Estimates, from a fitted model

# ML-estimated zero-frequency dielectric constant; ML-estimated linear thermal expansion coefficient [10⁻⁶/K]; ML-estimated Debye temperature [K]
SrAlBiTe4, 31, 18, 165
LaInS3, 22, 13, 277
CaEu2As2Rh2O12, 12, 6.7, 385
Ce0.89La0.11O1.9, 24, 11, 446
Cd3SnTeSe3, 20, 12, 178
monoclinic Na0.95Li0.05H6CN2ClO2 (C2), 4.6, 29, 325
Ba0.14Ca0.86TiO3, 380, 12, 595
TiCuO3, 19, 7.8, 451